Estimates, from a fitted model

For each compound: ML-estimated band gap energy [electron volts]; ML-estimated enthalpy of formation [eV/atom]; ML-estimated polycrystalline shear modulus [GPa]
CoCu3Si2Bi2O11 | 2.42 -1.74 39.6
Cs2PdBr1.43Cl4.57 | 1.87 -1.36 6.3
GaP0.5Sb0.5 | 1.46 -0.35 42.9
CuNi0.6Mg0.4C4S4N4 | 2.11 0.09 10.3
Li5GaSe3.95S0.05 | 3.12 -1.28 19.9
GaFeS (P2_1/c, no. 14) | 0.72 -0.59 51
Rb2Ag2SnSe4 (P-1, no. 2) | 1.95 -0.73 10.3
SrFeGe4O10 | 2.98 -2.12 31.9